Machine-learning estimates, not calculations

4H-SiC (P63mc), As on C's site next to F on C's site by ML-estimated HSE06 -> binding energy (positive if they attract) (between neutral defects) 1.82 eV